None of the values below was calculated or measured; each is a machine-learned estimate of what the named method would yield. Some random noise has been added.

Within the ML-predicted HSE06 approximation, the binding energy (drop in energy from two distant neutral defects to one neutral pair) for a pair of adjacent defects in GaSb comprising the H_Sb substitutional defect and interstitial F takes the value 2.29 eV.
The ML-predicted HSE06 data give the defect binding energy (pair and separate parts all uncharged, positive means bound) for C substituting for N and a single Cl interstitial on neighbouring sites in BN (F-43m) as about 2.3 eV.
[ML-predicted HSE06] The binding energy (cost of moving the two defects far apart, all species neutral) for substitutional H on the O site adjacent to a single Nb atom replacing Sn in litharge-type SnO is about 0.7 eV.
Entry for the nearest-neighbour pair of the As-on-O substitution and C occupying one O site in polar orthorhombic HfO2: ML-predicted HSE06 binding energy (cost of moving the two defects far apart, all species neutral) = 2.3 eV.
In ML-predicted HSE06, the binding energy (drop in energy from two distant neutral defects to one neutral pair) associated with As occupying one S site as a nearest neighbour of one Al atom in place of a host W atom in monolayer WS2 is 0.8 eV.
ML-predicted HSE06 | the nearest-neighbour pair of the H interstitial and the Cr_Ti substitutional defect in rutile TiO2 | neutral-pair binding energy | about 3.0 eV
Density functional theory with ML-predicted HSE06 puts the binding energy (energy released when two neutral defects form a neutral pair) for the 1NN complex of interstitial Hf with one Co atom in place of a host W atom in WS2 (P63/mmc) at 3.6 eV.
Within the ML-predicted HSE06 approximation, the pairing energy (isolated neutral defects minus neutral pair, positive if bound) for S substituting for O directly beside an extra Co atom between lattice sites in wurtzite ZnO takes the value -0.09 eV.
Density functional theory with ML-predicted HSE06 puts the neutral-pair binding energy (positive when the pair is more stable than its separate neutral parts) for the Fe adatom directly beside substitutional Ag on the W site in monolayer WS2 at 4.88 eV.
The ML-predicted HSE06 functional places the neutral binding energy (referenced to the two isolated neutral defects, positive if pairing is favoured) for a single Y atom replacing Ga and the Fe interstitial on neighbouring sites in zinc-blende GaP at about 0.4 eV.
At the ML-predicted HSE06 level, the complex binding energy (sum of the two neutral formation energies minus that of the neutral pair) for H occupying one P site and the Au_i defect side by side in InP (F-43m) is 1.72 eV.
In this work, the defect-pair binding energy (all species neutral, positive for attraction) for a single H atom replacing O and the vanadium-on-Ti substitution on neighbouring sites in anatase TiO2 at the ML-predicted HSE06 level is 2.0 eV.
